# ML estimates for possibly hypothetical materials (not calculations)

As62B9Se29 glass / ML-DFT (r2SCAN) (remark: a learned potential made the glass) / εs: 12.8
(SiO2)0.76(CaO)0.2(ZrO2)0.04 glass / ML-DFT (r2SCAN) (remark: a learned potential made the glass) / εs: 5.98
(SnO2)0.39(ZnO)0.35(SiO2)0.26 glass / ML-DFT (r2SCAN) (remark: a learned potential made the glass) / εs: 11.1
Ge49Si5S46 glass / ML-DFT (r2SCAN) (remark: a learned potential made the glass) / εs: 17.6